Rough figures, taken from calculations and perturbed at random

alpha-quartz SiO₂ in #154, B–B defect pair (B_{Si}–B_{Si})
functional: approximate HSE06
binding energy for (B_{Si}-B_{Si})²⁻ from B_{Si}⁻ + B_{Si}⁻ (> 0 is attractive): -1.46 eV

β-Ga2O3 in C2/m, Ca on Ga's site next to Hf on Ga's site
functional: approximate HSE06
binding energy for (Ca_{Ga}-Hf_{Ga})⁰ from Ca_{Ga}⁻ + Hf_{Ga}⁺ (> 0 is attractive): 0.87 eV

monoclinic ZrO₂ in #14, Ga interstitial migration, triply positive
functional: approximate r²SCAN
(1 0 0) in-plane migration barrier: 2.56 eV

InGaZnO₄ in #10, Al–Li defect pair (Al_{Zn}–Li_{Zn}), alloy with ordered site occupancy
functional: approximate HSE06
binding energy for neutral defects (> 0 is attractive): 3.08 eV